Machine-learning estimates, not calculations

Task: estimate the estimated r²SCAN+rVV10 result for TbZn (110) (Pm$\bar{3}$m) grown on Na$_2$S (111) (Fm$\bar{3}$m) (remark: this method failed a lab check: work of separation).
Answer: work of separation W$_{sep}$ 0.7 J m-2

Q: What does estimated r²SCAN+rVV10 give for TaB$_2$ (0001) (P6/mmm) grown on Zr (0001) (P6$_3$/mmc)?
A: The work of separation W$_{sep}$ is 6.7 J m-2.

Task: estimate the estimated r²SCAN+rVV10 result for Fm-3m Al(110) on R-3m PdCoO2(01-12).
Answer: work of separation W$_{sep}$ 2.6 J m-2

Q: What does estimated r²SCAN+rVV10 give for PdGe (101) (Pnma) grown on RbAgO (110) (I4/mmm) (remark: this method failed a lab check: work of separation)?
A: The work of separation W$_{sep}$ is 0.6 J m-2.

Q: What does estimated r²SCAN+rVV10 give for Sn (100) (I4$_1$/amd) grown on AgAlSe$_2$ (101) (I$\bar{4}$2d) (remark: this method failed a lab check: work of separation)?
A: The work of separation W$_{sep}$ is 0.7 J m-2.

Q: What does estimated r²SCAN+rVV10 give for NiAl(110) on Sr-ended SrHfO3(010) (orthorhombic perovskite structure) (remark: this method failed a lab check: a work of adhesion's change between two substrates)?
A: The work of separation W$_{sep}$ is 1.1 J m-2.

Q: What does estimated r²SCAN+rVV10 give for Cr$_3$C (011) (Pnma) grown on Nb$_2$GaC (0001) (P6$_3$/mmc)?
A: The work of separation W$_{sep}$ is 5.2 J m-2.

Q: What does estimated r²SCAN+rVV10 give for TiSb$_2$ (101) (I4/mcm) grown on AgAlS$_2$ (110) (I$\bar{4}$2d) (remark: this method failed a lab check: work of separation)?
A: The work of separation W$_{sep}$ is 0.9 J m-2.

Task: estimate the estimated r²SCAN+rVV10 result for PtCoO$_2$ (11$\bar{2}$0) (R$\bar{3}$m) grown on WTe$_2$ (001) (Pmn2$_1$).
Answer: work of separation W$_{sep}$ 1 J m-2

Task: estimate the estimated r²SCAN+rVV10 result for a film of Au (001) on TiC (001) (remark: this method has passed no lab check, and failed one on pairs that react).
Answer: work of separation W$_{sep}$ 1.9 J m-2

Task: estimate the estimated r²SCAN+rVV10 result for NbIr (100) (P4/mmm) grown on FeSe$_2$ (101) (Pnnm) (remark: this method failed a lab check: work of separation).
Answer: work of separation W$_{sep}$ 2.8 J m-2

Q: What does estimated r²SCAN+rVV10 give for I4/mmm NbGa3(101) on Fm-3m Rh(111)?
A: The work of separation W$_{sep}$ is 4.3 J m-2.